# Machine-learning estimates for known or invented materials (not first-principles results)

When Nd_{La} in La3AgAsS7 (P63) is calculated with ML-r²SCAN with HSE06 band edges (remark: further charges may be stable; 4f levels left out), the ε(+1/0) − E_v is 0.14 eV.

When S vacancy in Na5Tb3Bi2S10 (R-3m) is calculated with ML-r²SCAN+rVV10 with HSE06 band edges (remark: further charges may be stable; 4f levels left out), the ε(+1/0) − E_v is 1.70 eV.